Estimated by a model fitted to DFT

{"compound": "MgF2(100) with a RuAl2(001) overlayer", "method": "ML-predicted r2SCAN+rVV10", "work of separation W_sep [J/m^2]": 0.4}
{"compound": "Pm-3m TbHg(100) on Pnma TiSi(110)", "method": "ML-predicted r2SCAN+rVV10", "work of separation W_sep [J/m^2]": 2.8}
{"compound": "SnF3(111) with a Cd(10-11) overlayer", "method": "ML-predicted r2SCAN+rVV10", "remark": "this method failed a lab check: work of separation", "work of separation W_sep [J/m^2]": 0.5}
{"compound": "P42/mnm MgF2(110) on Cmcm InVO4(010)", "method": "ML-predicted r2SCAN+rVV10", "work of separation W_sep [J/m^2]": 0.6}
{"compound": "RbCl(100) with a Li(100) overlayer", "method": "ML-predicted r2SCAN+rVV10", "remark": "this method failed a lab check: work of separation", "work of separation W_sep [J/m^2]": 0.2}
{"compound": "PtP2(100) with an Ir3Si4(100) overlayer", "method": "ML-predicted r2SCAN+rVV10", "remark": "this method failed a lab check: work of separation", "work of separation W_sep [J/m^2]": 2.7}
{"compound": "Pm-3m TiRu(100) on I4/mcm SrS2(001)", "method": "ML-predicted r2SCAN+rVV10", "remark": "this method failed a lab check: work of separation", "work of separation W_sep [J/m^2]": 3.2}
{"compound": "Mo(110) on an Y2SiO5(−111) substrate", "method": "ML-predicted r2SCAN+rVV10", "remark": "this method failed a lab check: a work of adhesion's change between two substrates", "work of separation W_sep [J/m^2]": 1.4}
{"compound": "P63/mmc Ta2GaC(0001) on Fm-3m Li3Sb(111)", "method": "ML-predicted r2SCAN+rVV10", "remark": "this method failed a lab check: work of separation", "work of separation W_sep [J/m^2]": 1.7}
{"compound": "CaS(100) with a LaCuOSe(101) overlayer", "method": "ML-predicted r2SCAN+rVV10", "work of separation W_sep [J/m^2]": 0.8}
{"compound": "LaSF(001) with a NdSb(100) overlayer", "method": "ML-predicted r2SCAN+rVV10", "remark": "this method failed a lab check: work of separation", "work of separation W_sep [J/m^2]": 0.6}
{"compound": "Fd-3m LuIr2(110) on P4/mmm MnPd(110)", "method": "ML-predicted r2SCAN+rVV10", "work of separation W_sep [J/m^2]": 3.8}
{"compound": "TiAl(101) on BaO-ended BaTiO3(001) (cubic perovskite structure)", "method": "ML-predicted r2SCAN+rVV10", "remark": "this method failed a lab check: a work of adhesion's change between two substrates", "work of separation W_sep [J/m^2]": 0.6}
{"compound": "Ge(111) with a Te(10-10) overlayer", "method": "ML-predicted r2SCAN+rVV10", "work of separation W_sep [J/m^2]": 0.8}
{"compound": "Pd7Se2(001) with a Ti2N(111) overlayer", "method": "ML-predicted r2SCAN+rVV10", "work of separation W_sep [J/m^2]": 3.8}
{"compound": "Fm-3m TbTe(100) on Pnnm CaBr2(010)", "method": "ML-predicted r2SCAN+rVV10", "remark": "this method failed a lab check: work of separation", "work of separation W_sep [J/m^2]": 0.4}
{"compound": "ZnSe(111)A with a TaSi2(0001) overlayer", "method": "ML-predicted r2SCAN+rVV10", "remark": "this method failed a lab check: work of separation", "work of separation W_sep [J/m^2]": 1.2}
{"compound": "Ti(0001) with an YRh2(110) overlayer", "method": "ML-predicted r2SCAN+rVV10", "work of separation W_sep [J/m^2]": 5}
{"compound": "Sr(001) on Ta2O5(110) (B-type pentoxide structure)", "method": "ML-predicted r2SCAN+rVV10", "remark": "this method failed a lab check: a work of adhesion's change between two substrates", "work of separation W_sep [J/m^2]": 1.8}
{"compound": "MoP(10-11) with a Nb21S8(100) overlayer", "method": "ML-predicted r2SCAN+rVV10", "work of separation W_sep [J/m^2]": 3.8}
{"compound": "BaO2H2(001) with a MgBr2(0001) overlayer", "method": "ML-predicted r2SCAN+rVV10", "work of separation W_sep [J/m^2]": 0.3}
{"compound": "SrHfO3(001) with a Pa(110) overlayer", "method": "ML-predicted r2SCAN+rVV10", "remark": "this method failed a lab check: work of separation", "work of separation W_sep [J/m^2]": 2.2}
{"compound": "P63/mmc Os(10-11) on Pm-3m BaMoO3(111)", "method": "ML-predicted r2SCAN+rVV10", "work of separation W_sep [J/m^2]": 4.2}
{"compound": "Cr5B3(001) with an ErMg(110) overlayer", "method": "ML-predicted r2SCAN+rVV10", "work of separation W_sep [J/m^2]": 3.8}